A fitted model's guesses for known or invented materials (not calculations)

With ML-DD-r2SCANH with spin-orbit coupling, we obtain for strontium magnesium disilicate (Sr2MgSi2O7) (space group P-42_1m) an estimated band gap of 8.49 eV.

With ML-r2SCAN meta-GGA, we obtain for Pd and Zn on each other's sites in Pd7Zn2 (space group P21/c) (charge: 0) an antisite pair formation energy (nearby sites) of 0.43 eV.

Calculations on amorphous Si15.5Sc15.1Y6.3O63.1 with ML-r2SCAN meta-GGA (remark: a learned potential made the glass) yield a per-atom formation energy of -3.38 eV per atom.

Calculations on a tellurium atom occupying an iodine lattice site (TeI) in tin(IV) iodide (SnI4) (space group P2_1/c) with an ML model of the study of a defect (r2SCAN+rVV10, against HSE06's band edges) (remark: further charges may be stable) yield an energy of formation of the defect with the Fermi energy at the gap centre, in the growth limit that favours it of 1.18 eV.

With ML-r2SCAN+U, we obtain for CdNiBSbO7 (space group P21/c) a valence-band hole effective mass of 3.9 m_0.

With ML-BEEF-vdW, on RPBE's structures, we obtain for La4BSe3(201) (space group Cmmm) an energy of adsorption E_ad of hydrogen at the BEEF-vdW level of -0.57 eV.

Calculations on Rb2AgIn7 (space group P4mm) with ML-r2SCAN meta-GGA yield an E_f of -0.22 eV per atom.

Calculations on the (201) surface of Mg2CoSi2 (space group P4/mbm) with ML-RPBE yield an E_ads(N) from RPBE of -0.55 eV.

With ML-r2SCAN+rVV10, we obtain for Rb2CuSnBr6 (space group I4/mmm) an estimated band gap of 0.00 eV.

Calculations on RbBaNpS4(100) (space group I4mm) with ML-r2SCAN+rVV10 yield a γ_surf of 0.46 J/m^2.

With ML-RPBE, we obtain for Ni4PdPt3(001) (space group P4/mmm) an E_ads(H) from RPBE of -0.30 eV.

Calculations on vacancy-mediated carbon self-diffusion in Ta3Cr3C (space group Fd-3m) (path: the easiest) with ML-r2SCAN on a learned potential's paths yield an activation energy for migration of 3.68 eV.

Calculations on Sr4MgIn2 (space group R-3m) with ML-r2SCAN meta-GGA yield a bulk modulus B of 22.4 GPa.

With ML-r2SCAN+rVV10, we obtain for Cs3VTe4 (space group Pnma) an E_f of -1.01 eV per atom.

With ML-r2SCAN+U, we obtain for NaZn(SO4)F·2H2O (space group P2_1/m) a modulus of rigidity (G) of 21.4 GPa.

Calculations on Li2MnCr3P6O21 (space group P2_1/m) with ML-r2SCAN+U yield an E_f of -2.51 eV per atom.

Calculations on an OsSb2(110) [Pnnm]/CdTe(100) [F-43m] junction with ML-r2SCAN+rVV10 (remark: this method failed a lab check) yield an interfacial work of separation of 0.80 J/m^2.

With ML-DFT-LDA, we obtain for Pd7In9(211) (space group Pm-3m) a γ_surf of 1.12 J/m^2.

Calculations on ZrNi2P2 (space group I4/mmm) with ML-r2SCAN meta-GGA yield a plasma energy of 4.02 eV.

Calculations on BaMnCu4Ag4Sb4 (space group P-31m) with ML-r2SCAN meta-GGA yield a plasma energy of 2.74 eV.

Calculations on the (10-1) surface of Ag2B2SeS3 (space group C2) with ML-r2SCAN+rVV10 yield a γ_surf of 0.45 J/m^2.

Calculations on CaNi3O7 (space group R-3) with ML-r2SCANh yield an estimated band gap of 2.33 eV.

With ML-r2SCAN meta-GGA, we obtain for Li6O2Te (space group Pnma) a high-frequency dielectric constant of 4.06.

Calculations on Fm-3m NdS(100) on Pm-3m Mg3NF3(100) with ML-r2SCAN+rVV10 with HSE06 band edges (remark: this method failed a lab check; 4f levels left out) yield an n-type barrier height of 1.51 eV.

With ML-r2SCAN+rVV10 with HSE06 band edges, we obtain for a NaMgF3(010) [Pnma]/MoTe2(0001) [P6_3/mmc] heterostructure a valence band offset E_v(NaMgF3) − E_v(MoTe2) of -4.52 eV.

With ML-r2SCAN meta-GGA, we obtain for largely disordered AuZr on amorphous HfO2 with 4.5 O/nm² between them (remark: a learned potential made the glass; this method failed a lab check) an effective work function of 3.81 eV.

With ML-HSE06 + SOC, we obtain for AlxGa1−xAs (x = 0.125)/In0.4375Al0.4375Ga0.125As on GaAs(001) (remark: this method failed a lab check) a valence band offset E_v(Al0.125Ga0.875As) − E_v(In0.4375Al0.4375Ga0.125As) of 0.02 eV.

Calculations on bilayer Co2Te5 with ML-r2SCAN+rVV10 (remark: this method failed a lab check) yield a work of adhesion of 0.681 J/m^2.

Calculations on a Nb4O5(100) [P4_2/nmc]/Ag2ZnSnS4(001) [I-42m] junction with ML-r2SCAN+rVV10 (remark: this method failed a lab check) yield an interfacial work of separation of 2.27 J/m^2.

With ML-r2SCAN+U, we obtain for the (231) surface of GaAlSbO5 (space group Pbam) an ionization energy of 6.26 eV.

With ML-r2SCAN+rVV10 with HSE06 band edges, we obtain for TlInTe2(110) [I4/mcm] with a Co2Si(001) [Pnma] overlayer (remark: this method failed a lab check) an n-type barrier height of 0.12 eV.

With ML-r2SCAN meta-GGA, we obtain for amorphous Si–Mg–Sc–O–N (17.2 at.% Si, 16 at.% Mg, 7.8 at.% Sc, 53.2 at.% O and 5.9 at.% N) (remark: a learned potential made the glass) an estimated bandgap with tail states of 3.62 eV.